Machine-learning estimates for materials that may not exist (not first-principles results).

Calculations on Si (100) with a ScNiGa2 overlayer with ML-r2SCAN with HSE06 band edges (remark: this method failed a lab check) yield a Schottky barrier to the conduction band of 0.2 eV.
Calculations on AlGaN2 (0001) with a Nb6C5 overlayer with ML-r2SCAN with HSE06 band edges (remark: this method failed a lab check) yield a Schottky barrier to the conduction band of 2.0 eV.
Calculations on GaSb (110) with a ZrB2 overlayer with ML-r2SCAN with HSE06 band edges (remark: this method failed a lab check) yield a Schottky barrier to the conduction band of 0.3 eV.
With ML-r2SCAN with HSE06 band edges, we obtain for diamond (100) with a Zr3In overlayer (remark: this method failed a lab check) a Schottky barrier to the conduction band of 3.9 eV.
Calculations on AlN (10-10) with a LaIr5 overlayer with ML-r2SCAN with HSE06 band edges (remark: this method failed a lab check) yield a Schottky barrier to the conduction band of 3.1 eV.
Calculations on Cd2SeTe (001) with a ZrNi2Si2 overlayer with ML-r2SCAN with HSE06 band edges (remark: this method failed a lab check) yield a Schottky barrier to the conduction band of 0.1 eV.
With ML-r2SCAN with HSE06 band edges, we obtain for Hf3Rh5 on ZnO(000-1) (remark: this method failed a lab check) a Schottky barrier to the conduction band of 0.1 eV.
Calculations on Si (111) with a TiIr3 overlayer with ML-r2SCAN with HSE06 band edges (remark: this method failed a lab check) yield a Schottky barrier to the conduction band of 0.6 eV.
Calculations on diamond (111) with a Zr5Pb3 overlayer with ML-r2SCAN with HSE06 band edges (remark: this method failed a lab check) yield a Schottky barrier to the conduction band of 4.0 eV.
Calculations on AlGaN2 (0001) with a V3Pt overlayer with ML-r2SCAN with HSE06 band edges (remark: this method failed a lab check) yield a Schottky barrier to the conduction band of 0.9 eV.
With ML-r2SCAN with HSE06 band edges, we obtain for Si (110) with an YZn overlayer, with Er segregation (remark: this method failed a lab check; 4f levels left out) a Schottky barrier to the conduction band of 0.3 eV.
With ML-r2SCAN with HSE06 band edges, we obtain for β-Ga2O3 (100) with an YRh5 overlayer (remark: this method failed a lab check) a Schottky barrier to the conduction band of 0.3 eV.